francium potassium lead bromide Fr₃K₃PbBr₈ [No. 166] by ML-r²SCAN+rVV10 → conduction-band density-of-states effective mass 0.92 m_e
sodium yttrium scandium telluride Na₃YSc₂Te₆ [No. 12] by ML-r²SCAN+rVV10 → conduction-band density-of-states effective mass 1.52 m_e
lanthanum nickel cobalt oxide La₈Ni₃CoO₁₆ [No. 12] by ML-DFT-r2SCAN → conduction-band density-of-states effective mass 2.9 m_e
K₃Co(CO₃)(PO₄) [No. 59] by ML-r²SCAN+U → conduction-band density-of-states effective mass 19.2 m_e